Task: estimate the ML-r2SCAN result for the tetragonal Tl2BeGeSe4(102) surface (space group I-42m, #121) (from the bulk band edges).
Answer: ionization potential (IP) 5.02 eV

Task: estimate the ML-r2SCAN+rVV10 result for amorphous Al80Si7Hf8La5 oxide (remark: a learned potential made the glass).
Answer: dens. 3.97 g/cm³

Task: estimate the ML-r2SCAN+rVV10 result for K4RhSbCl12 (space group P4/mmm).
Answer: hole effective mass mp* 3.05 m_e

Task: estimate the ML-r2SCAN result for the tetragonal NbSi2(103) surface (space group I41/amd, #141).
Answer: E_vac − EF 4.46 eV

Task: estimate the ML-r2SCAN+rVV10 result for In15Sn10S75 glass (at.%) (remark: a learned potential made the glass).
Answer: tensile modulus 26.6 GPa

Task: estimate the ML-r2SCAN result for the interchange of one Cu atom and one Ta atom in monoclinic CuTa2O6 (space group P21/c, #14) (charge: 0).
Answer: energy required to interchange two atoms on nearby lattice sites 1.67 eV

Task: estimate the ML-r2SCAN result for the (152) surface of Sr4GaAl3 (space group Pmm2).
Answer: E_vac − EF 2.86 eV

Q: What does ML-r2SCAN+rVV10 with HSE06 band edges give for monolayer HfSe2/NbN(100) (remark: this method failed a lab check)?
A: The n-type Schottky barrier height is 0.15 eV.

Q: What does ML-r2SCAN give for Ca4Al3Si3Ir2 (space group P1)?
A: The estimated band gap Eg is 0.00 eV.

Task: estimate the ML-r2SCAN result for hexagonal ZrZnGa (space group P63/mmc, #194).
Answer: G 83 GPa

Task: estimate the ML-r2SCAN result for the hexagonal Zr2Na3Cl4(0001) surface (space group P63/mmc, #194).
Answer: CH3 adsorption energy (r2SCAN) 0.62 eV

Q: What does ML-r2SCAN with HSE06 band edges give for Mg replacing In (Mg_In) in tetragonal Cu2InBSe4 (space group I-4, #82) (under the most favorable growth conditions for the defect) (remark: further charges may be stable)?
A: The E_form (EF at midgap) is -0.10 eV.

Q: What does ML-r2SCAN give for orthorhombic Zn5Fe2Ge20Ru3 (space group Fddd, #70)?
A: The formation energy from the elements is 0.03 eV per atom.

Task: estimate the ML-r2SCAN+rVV10 with HSE06 band edges result for a monoclinic Pd5B2(100) contact on hexagonal BN(0001), coincidence cell 2 (remark: this method failed a lab check).
Answer: n-type Schottky barrier height 2.48 eV

Q: What does ML-r2SCAN+rVV10 with HSE06 band edges give for the orthorhombic FeP2(001)/monoclinic InTaO4(010) heterojunction?
A: The VBM of FeP2 relative to InTaO4 is 3.03 eV.

Task: estimate the ML-r2SCAN+U result for triclinic Ti2V2O7 (space group P1, #1) (evaluated at temperature T = 300 K).
Answer: κL (isotopically pure) 7.2 W/(m K)